Sc3CAs2 in Immm by ML-r2SCAN meta-GGA (remark: probably metallic, and in good metals electrons carry most of the heat) -> amorphous limit of the lattice thermal conductivity 1.02 W m⁻¹ K⁻¹
Mn10Zn3PPd in Pnma by ML-r2SCAN meta-GGA (remark: probably metallic, and in good metals electrons carry most of the heat) -> amorphous limit of the lattice thermal conductivity 1.00 W m⁻¹ K⁻¹
Bi2CoTaO8 in Cmmm by ML-r2SCAN+U (remark: probably metallic, and in good metals electrons carry most of the heat) -> amorphous limit of the lattice thermal conductivity 1.16 W m⁻¹ K⁻¹
BaCa3Ir2O8 in R3m by ML-r2SCAN+U -> amorphous limit of the lattice thermal conductivity 0.98 W m⁻¹ K⁻¹
SrCo3(AsO4)3 in Imma by ML-r2SCAN+U -> amorphous limit of the lattice thermal conductivity 1.38 W m⁻¹ K⁻¹
SrYMg3 in C2/m by ML-r2SCAN meta-GGA (remark: probably metallic, and in good metals electrons carry most of the heat) -> amorphous limit of the lattice thermal conductivity 0.514 W m⁻¹ K⁻¹
MnCuAl in Cmcm by ML-r2SCAN meta-GGA (remark: probably metallic, and in good metals electrons carry most of the heat) -> amorphous limit of the lattice thermal conductivity 1.20 W m⁻¹ K⁻¹
Y4Lu8Ga3Pt3S6 in P-3m1 by ML-r2SCAN meta-GGA (remark: probably metallic, and in good metals electrons carry most of the heat) -> amorphous limit of the lattice thermal conductivity 0.663 W m⁻¹ K⁻¹
Ca6GaSn2 in P-62m by ML-r2SCAN meta-GGA (remark: probably metallic, and in good metals electrons carry most of the heat) -> amorphous limit of the lattice thermal conductivity 0.545 W m⁻¹ K⁻¹
LaAgCsAl2 in I-4m2 by ML-r2SCAN meta-GGA (remark: probably metallic, and in good metals electrons carry most of the heat) -> amorphous limit of the lattice thermal conductivity 0.375 W m⁻¹ K⁻¹
Li2RhAg in F-43m by ML-r2SCAN meta-GGA (remark: probably metallic, and in good metals electrons carry most of the heat) -> amorphous limit of the lattice thermal conductivity 0.766 W m⁻¹ K⁻¹
ordered TiPd2Sn0.5Ge1.5 in P-4m2 by ML-r2SCAN meta-GGA (remark: probably metallic, and in good metals electrons carry most of the heat) -> amorphous limit of the lattice thermal conductivity 0.736 W m⁻¹ K⁻¹
YbScGa2 in P-6m2 by ML-r2SCAN meta-GGA (remark: probably metallic, and in good metals electrons carry most of the heat) -> amorphous limit of the lattice thermal conductivity 0.662 W m⁻¹ K⁻¹
LiLa2NbSe6 in P21/c by ML-r2SCAN meta-GGA -> amorphous limit of the lattice thermal conductivity 0.525 W m⁻¹ K⁻¹
La6Mg2SnRu in Pmma by ML-r2SCAN meta-GGA (remark: probably metallic, and in good metals electrons carry most of the heat) -> amorphous limit of the lattice thermal conductivity 0.375 W m⁻¹ K⁻¹
Y2PtZn16 in R3m by ML-r2SCAN meta-GGA (remark: probably metallic, and in good metals electrons carry most of the heat) -> amorphous limit of the lattice thermal conductivity 0.87 W m⁻¹ K⁻¹
ScMgGaAl2 in Imm2 by ML-r2SCAN meta-GGA (remark: probably metallic, and in good metals electrons carry most of the heat) -> amorphous limit of the lattice thermal conductivity 1.12 W m⁻¹ K⁻¹
SmSb8P4Os4 in P4/m by ML-r2SCAN meta-GGA -> amorphous limit of the lattice thermal conductivity 0.788 W m⁻¹ K⁻¹
V2PdAu in Cmmm by ML-r2SCAN meta-GGA (remark: probably metallic, and in good metals electrons carry most of the heat) -> amorphous limit of the lattice thermal conductivity 0.86 W m⁻¹ K⁻¹
Ba6PuCo12Bi3O27 in C222 by ML-r2SCAN meta-GGA -> amorphous limit of the lattice thermal conductivity 0.86 W m⁻¹ K⁻¹
AsTaTe4 in C2/m by ML-r2SCAN+rVV10 (remark: probably metallic, and in good metals electrons carry most of the heat) -> amorphous limit of the lattice thermal conductivity 0.360 W m⁻¹ K⁻¹
LaAsSe3 in Pna21 by ML-r2SCAN meta-GGA -> amorphous limit of the lattice thermal conductivity 0.448 W m⁻¹ K⁻¹
U3MnHf2 in P4/mmm by ML-r2SCAN meta-GGA (remark: probably metallic, and in good metals electrons carry most of the heat) -> amorphous limit of the lattice thermal conductivity 0.551 W m⁻¹ K⁻¹
Pr2ThS4(CN2) in P-1 by ML-r2SCAN meta-GGA -> amorphous limit of the lattice thermal conductivity 0.660 W m⁻¹ K⁻¹